# Predictions of a model fitted to DFT for materials that may not exist

SrPbSi2O6 (space group Cmcm) by ML-HSE06 => high-frequency polarizability α<sub>∞</sub> 14.3 Å³ per formula unit
Cu<sub>4</sub>HfSi<sub>2</sub>S<sub>7</sub> (space group C2) by ML-r2SCAN and PBEsol+U => high-frequency polarizability α<sub>∞</sub> 46.9 Å³ per formula unit
BiCoS(PS<sub>4</sub>) (space group P2<sub>1</sub>) by ML-r2SCAN+U and HSE06 => high-frequency polarizability α<sub>∞</sub> 28.6 Å³ per formula unit
Sb<sub>5</sub>O<sub>4</sub>(SeO<sub>3</sub>)<sub>2</sub>Cl<sub>3</sub> (space group R-3m) by ML-HSE06 => high-frequency polarizability α<sub>∞</sub> 46.0 Å³ per formula unit
Na<sub>3</sub>LiPt<sub>6</sub>O<sub>8</sub> (space group Immm) by ML-HSE06 => high-frequency polarizability α<sub>∞</sub> 32.7 Å³ per formula unit
Si<sub>2</sub>SeS<sub>2</sub> (space group P-3m1) by ML-HSE06 => high-frequency polarizability α<sub>∞</sub> 15.2 Å³ per formula unit
CB<sub>4</sub>O<sub>7</sub> (space group Pmn2<sub>1</sub>) by ML-r2SCAN => high-frequency polarizability α<sub>∞</sub> 8.5 Å³ per formula unit
Al<sub>3</sub>OF<sub>7</sub> (space group C2) by ML-HSE06 => high-frequency polarizability α<sub>∞</sub> 7.1 Å³ per formula unit
K3Na4Si3(AlF4)F18 (space group Imm2) by ML-HSE06 => high-frequency polarizability α<sub>∞</sub> 20.9 Å³ per formula unit
K<sub>6</sub>Rb<sub>9</sub>Ge<sub>5</sub>H<sub>25</sub> (space group P1) by ML-r2SCAN => high-frequency polarizability α<sub>∞</sub> 73 Å³ per formula unit
Sc<sub>2</sub>SiO<sub>5</sub> (space group I4<sub>1</sub>/amd) by ML-r2SCAN => high-frequency polarizability α<sub>∞</sub> 10.2 Å³ per formula unit
Ca<sub>2</sub>CdSeO<sub>2</sub> (space group Pmn2<sub>1</sub>) by ML-HSE06 => high-frequency polarizability α<sub>∞</sub> 14.2 Å³ per formula unit
AlVO<sub>3</sub> (space group Cmcm) by ML-HSE06 => high-frequency polarizability α<sub>∞</sub> 5.75 Å³ per formula unit
EuClF (space group P4/nmm) by ML-r2SCAN => high-frequency polarizability α<sub>∞</sub> 6.19 Å³ per formula unit
InTiTaO<sub>6</sub> (space group P4<sub>2</sub>nm) by ML-HSE06 => high-frequency polarizability α<sub>∞</sub> 14.2 Å³ per formula unit
HgGe(PO<sub>4</sub>)<sub>2</sub> (space group C2/m) by ML-r2SCAN => high-frequency polarizability α<sub>∞</sub> 14.5 Å³ per formula unit